The neutral rhodium vacancy (V<sub>Rh</sub>) in Ca<sub>3</sub>Rh [Pnma] (Rh-rich) was studied in ML-DFT-r2SCAN, where its defect formation enthalpy ΔH<sub>f</sub> equals 1.21 eV.